Estimated by a model fitted to DFT

Calculations on BaNb₄O₆(001)/AgAlO₂(101̄0) with ML-predicted r2SCAN+rVV10 (remark: this method failed a lab check: work of separation) yield an interface separation energy of 1 J/m2.
Calculations on Ir(111)/V-terminated A15-structured V₃Si(111) with ML-predicted r2SCAN+rVV10 (remark: this method has passed no lab check, and failed one on pairs that react) yield a work of interfacial separation per unit area of 5.4 J/m2.
Calculations on P63/mmc Ti3AlC2(0001) on P42/nmc ZrO2(001) with ML-predicted r2SCAN+rVV10 (remark: this method failed a lab check: work of separation) yield an interface separation energy of 3.2 J/m2.
Calculations on I4/mmm ZrAl3(001) on Fm-3m NaF(100) with ML-predicted r2SCAN+rVV10 (remark: this method failed a lab check: work of separation) yield an interface separation energy of 0.4 J/m2.
With ML-predicted r2SCAN+rVV10, we obtain for YbSi₂(112̄0)/LiPd(0001) an interface separation energy of 3 J/m2.
With ML-predicted r2SCAN+rVV10, we obtain for P6/mmm FeSn(20-21) on P-3m1 SrZn2As2(10-11) (remark: this method failed a lab check: work of separation) an interface separation energy of 0.9 J/m2.
With ML-predicted r2SCAN+rVV10, we obtain for Co₂Al₉(001)/NaRhO₂(101̄4) (remark: this method failed a lab check: work of separation) an interface separation energy of 3.3 J/m2.
Calculations on ScB₂(101̄1)/SrS(100) with ML-predicted r2SCAN+rVV10 (remark: this method failed a lab check: work of separation) yield an interface separation energy of 0.9 J/m2.
With ML-predicted r2SCAN+rVV10, we obtain for InSe(0001) [P6̄m2]/TlInSe₂(100) an interface separation energy of 0.2 J/m2.
Calculations on Im-3m W(100) on P6422 TaSi2(10-10) with ML-predicted r2SCAN+rVV10 yield an interface separation energy of 5.3 J/m2.
With ML-predicted r2SCAN+rVV10, we obtain for PdHg(101)/Fe₂O₃(0001) (remark: this method failed a lab check: work of separation) an interface separation energy of 1.4 J/m2.
With ML-predicted r2SCAN+rVV10, we obtain for Li(110)/B-terminated aluminium diboride-structured MgB₂(0001) (remark: this method has passed no lab check, and failed one on pairs that react) a work of interfacial separation per unit area of 4.3 J/m2.